Within ML-r2SCAN, Li2IrNb6 [Pbam] is found to have an interband contribution to ε_2 at 1.5 eV of 34. Within ML-r2SCAN, In3Mn2RhSr6 [Amm2, orthorhombic] is found to have an interband contribution to ε_2 at 1.5 eV of 17. Within ML-r2SCAN, AlBa2CaCuZn3 [P-6m2, hexagonal] is found to have an interband contribution to ε_2 at 1.5 eV of 20. Within ML-r2SCAN, Co3Ga16Gd4 [I4/mcm, tetragonal] is found to have an interband contribution to ε_2 at 1.5 eV of 36. K2O12PaW3 [I-42m, tetragonal] was studied in ML-r2SCAN, where its interband contribution to ε_2 at 1.5 eV equals 0.24. Within ML-r2SCAN, CuIn2Rh2Y3 [I4/mmm, tetragonal] is found to have an interband contribution to ε_2 at 1.5 eV of 18. Ga2InSr2 [P4/mbm, tetragonal] was studied in ML-r2SCAN, where its interband contribution to ε_2 at 1.5 eV equals 23. CoSbTa6 [Pm-3, cubic] was studied in ML-r2SCAN, where its interband contribution to ε_2 at 1.5 eV equals 43. CuMoRu [P4/nmm, tetragonal] was studied in ML-r2SCAN, where its interband contribution to ε_2 at 1.5 eV equals 42. Au8Ni6PtSr3Y4 [P-3m1, trigonal] was studied in ML-r2SCAN, where its interband contribution to ε_2 at 1.5 eV equals 22. Within ML-r2SCAN, Ba4HfO18Ta9 [P4/mmm, tetragonal] is found to have an interband contribution to ε_2 at 1.5 eV of 6.0. Within ML-r²SCAN+rVV10, Ge2HfNi2 [P63/mmc, hexagonal] is found to have an interband contribution to ε_2 at 1.5 eV of 19. Within ML-r²SCAN+rVV10, CdInBi2As2 [P3m1] is found to have an interband contribution to ε_2 at 1.5 eV of 27. GaIr2Ni [P1, triclinic] was studied in ML-r2SCAN, where its interband contribution to ε_2 at 1.5 eV equals 38. As4Ba3Li [Immm, orthorhombic] was studied in ML-r²SCAN+rVV10, where its interband contribution to ε_2 at 1.5 eV equals 3.4. Within ML-r2SCAN, BiPtTb6 [Pm-3, cubic] is found to have an interband contribution to ε_2 at 1.5 eV of 26.